Approximate values from a learned model for real and hypothetical materials (not calculations)

ML-r2SCAN predicts that monoclinic Cu14Zr7Ba14SiS36 (space group C2/m) (300 K) has a phonon thermal conductivity of the isotopically pure crystal of 0.97 W/mK.
ML-r2SCAN predicts that monoclinic Pt8Ni2Fe(10-1) (space group C2/m) has a work function φ of 5.11 eV.